Surrogate-model predictions for real and hypothetical materials (not simulated directly)

When gallium on the silver site in Ag1 Ga1 S3 Zn1 (I-42d) is calculated with ML-r²SCAN with HSE06 band edges (remark: further charges may be stable), the charge-state transition level (0/-) referenced to the VBM is 2.5 eV.
When selenium on the indium site in In6 Se13 Zn4 (I-43m) is calculated with ML-HSE06 hybrid DFT (remark: further charges may be stable), the charge-state transition level (0/-) referenced to the VBM is 1.1 eV.
When substitutional calcium on the titanium site in Mg8 S12 Ti1 Zn2 (P4_2/nmc) is calculated with ML-r²SCAN+rVV10 with HSE06 band edges (remark: further charges may be stable), the charge-state transition level (0/-) referenced to the VBM is 0.4 eV.
We ran ML-r²SCAN with HSE06 band edges on germanium on the antimony site in Ge1 Li3 Sb3 Te7 (I-4) (remark: further charges may be stable) and found that its charge-state transition level (0/-) referenced to the VBM is 0.0 eV.